Estimated by a model fitted to DFT

1. Al(111) on O-ended PdCoO2(0001) (delafossite structure): ML-predicted r²SCAN+rVV10 (remark: this method has passed no lab check, and failed one on pairs that react) work of interfacial separation per unit area 4.6 J/m^2
2. Pm-3n Cr3Si(110) on Cc Cu2SnS3(010): ML-predicted r²SCAN+rVV10 (remark: this method failed a lab check: work of separation) interface separation energy 3.7 J/m^2
3. tetragonal Sn(100)/cubic Pt(100) interface: ML-predicted r²SCAN+rVV10 interface separation energy 3.7 J/m^2
4. hexagonal SrAg₅(101̄0)/rhombohedral TeO₃(112̄0) interface: ML-predicted r²SCAN+rVV10 (remark: this method failed a lab check: work of separation) interface separation energy 4 J/m^2
5. orthorhombic CaAg(010)/orthorhombic HfSi₂(021) interface: ML-predicted r²SCAN+rVV10 interface separation energy 1.8 J/m^2
6. hexagonal NbGe₂(101̄0)/cubic Au(111) interface: ML-predicted r²SCAN+rVV10 interface separation energy 2.4 J/m^2
7. hexagonal Nb₃Se₄(112̄0)/cubic Co₂FeAl(111) interface: ML-predicted r²SCAN+rVV10 interface separation energy 2.1 J/m^2
8. Cu(111)–TaB(101) interface: ML-predicted r²SCAN+rVV10 (remark: this method has passed no lab check, and failed one on pairs that react) work of interfacial separation per unit area 3.3 J/m^2
9. Fd-3m LuIr2(110) on Fm-3m NdSe(100): ML-predicted r²SCAN+rVV10 interface separation energy 2.6 J/m^2
10. cubic NdMg₂(100)/rhombohedral Ti₈C₅(011̄2) interface: ML-predicted r²SCAN+rVV10 interface separation energy 2.3 J/m^2
11. tetragonal Pt₂Si(101)/trigonal CaZn₂As₂(101̄1) interface: ML-predicted r²SCAN+rVV10 (remark: this method failed a lab check: work of separation) interface separation energy 1.4 J/m^2
12. orthorhombic Ca₃VN₃(100)/orthorhombic LaBO₃(101) interface: ML-predicted r²SCAN+rVV10 interface separation energy 1.1 J/m^2
13. Sb(0001)–Si₂N₂O(010) interface: ML-predicted r²SCAN+rVV10 (remark: this method failed its lab check) work of interfacial separation per unit area 0.5 J/m^2
14. cubic Mo(110)/cubic SrTl(111) interface: ML-predicted r²SCAN+rVV10 interface separation energy 2.2 J/m^2
15. cubic YZn(111)/orthorhombic Cu₃Al(100) interface: ML-predicted r²SCAN+rVV10 interface separation energy 2.7 J/m^2
16. cubic FeNi₃(100)/tetragonal CuInS₂(103) interface: ML-predicted r²SCAN+rVV10 (remark: this method failed a lab check: work of separation) interface separation energy 2.7 J/m^2
17. Pb(111)–Si-terminated V₃Si(111) interface: ML-predicted r²SCAN+rVV10 (remark: this method has passed no lab check, and failed one on pairs that react) work of interfacial separation per unit area 1.9 J/m^2
18. Pm-3m CoAl(110) on P63/mmc LaSeF(10-10): ML-predicted r²SCAN+rVV10 (remark: this method failed a lab check: work of separation) interface separation energy 0.5 J/m^2
19. cubic Pd₁₃Te₃(100)/tetragonal Sr₂Nb₅O₉(001) interface: ML-predicted r²SCAN+rVV10 interface separation energy 1.7 J/m^2
20. Pm-3m LaZn(110) on Fd-3m LaRh2(111): ML-predicted r²SCAN+rVV10 interface separation energy 2.4 J/m^2
21. P-4m2 InGaAs2(112) [zincblende (110)] on Pm-3m KMgF3(100): ML-predicted r²SCAN+rVV10 interface separation energy 0.3 J/m^2
22. hexagonal Ru(101̄1)/cubic Co₂MnGa(100) interface: ML-predicted r²SCAN+rVV10 interface separation energy 5.7 J/m^2
23. W(110)–IrO₂(101) interface: ML-predicted r²SCAN+rVV10 (remark: this method has passed no lab check, and failed one on pairs that react) work of interfacial separation per unit area 5 J/m^2
24. tetragonal CuAl₂(110)/hexagonal Mo₂GaC(0001) interface: ML-predicted r²SCAN+rVV10 interface separation energy 4.2 J/m^2